Machine-learning estimates, not calculations

Q: What does estimated DFT-HSE06 give for Ag on Si's site next to interstitial Ni in diamond cubic Si (space group Fd-3m) (remark: shallow levels aren't counted)?
A: The charge-state transition level (+/0) under the CBM is 0.94 eV.

Q: What does ML-predicted DFT-HSE06 give for Mg on Si's site next to Si on C's site in 4H-SiC (space group P63mc) (remark: shallow levels aren't counted)?
A: The charge-state transition level (0/-) under the CBM is 1.75 eV.